These notes report only estimates from a machine-learned model of what the named methods would give, not calculations or measurements. Some random noise has been added.

When Cd(0001) on YF3(010) with 10.8 atoms/nm² of Mg where the two meet (remark: not checked against measurements) is treated with ML-estimated r²SCAN, the work of separation (relaxed separated slabs minus the joined interface, per unit area, with the impurity on its preferred side) is 0.2 J/m².
With exchange and correlation described by ML-estimated HSE06, the binding energy E<sub>b</sub> (positive if bound) for neutral pair from neutral constituents for Au on the Ca site neighboring a F vacancy in CaF<sub>2</sub> (Fm-3m) is about 5.3 eV.
For a nearest-neighbor Y_Si–Sc_i pair in zirconium silicate (I41/amd), the E_b (neutral defects, > 0 is attractive) expected from ML-estimated HSE06 is about 7.0 eV.
With exchange and correlation described by ML-estimated HSE06, the overall cluster binding energy (all species neutral, positive when more stable than the fully separated parts) for a vacancy decorated with one In and three P on adjacent substitutional sites in Ge is 5.0 eV.
Within the ML-estimated HSE06 approximation, the binding energy of the complex (neutral defects, positive if bound) for vanadium at an interstitial site adjacent to Ga-site P in GaAs (gallium arsenide) takes the value 2.0 eV.
For the pair binding energy for neutral pair from neutral constituents (positive means attraction) of N on As's site next to interstitial Ag in cubic BAs (F-43m), ML-estimated HSE06 yields about 2.8 eV.
Checked the ML-estimated HSE06 E_bind (isolated defects minus complex) for neutral pair from neutral constituents for N on Ge's site next to Ru on Ge's site in zinc-blende SiGe (F-43m, an ordered alloy) and got 1.40 eV.
Note on interstitial Ag bound to a vacant site bordered by one S in substitutional positions in diamond-cubic Ge (Fd-3m): interstitial trapping energy (energy before capture minus energy after, neutral charge states throughout) with ML-estimated HSE06 is about 3.3 eV.
We report the ML-estimated r²SCAN segregation energy (final minus initial energy as the dopant leaves the semiconductor interior for the best interface site) for an extra Cr atom between lattice sites at the interface that Si(100) forms with CoAl (CsCl type) (remark: an idealized interface) as -1.22 eV.
Using ML-estimated r2SCAN+rVV10, we find that the relaxed work of separation for the NiAl(110)/TiB(101) junction incorporating 10.1 atoms of B per square nanometre (remark: this method has passed no lab check, and failed one on pairs that react) is about 3.3 J/m².
What does ML-estimated HSE06 give for the binding energy (positive if they attract) (between neutral defects) of F on Si's site next to Li on Ge's site in zinc-blende SiGe (F-43m, an ordered alloy)? about 3.2 eV.
Within ML-estimated r²SCAN, the segregation energy (energy change on moving the dopant from inside the semiconductor to its most stable interface site) for Se at a site normally held by Si in the interfacial region of Cu/Si(111) (remark: an idealized interface) comes to -1.7 eV.
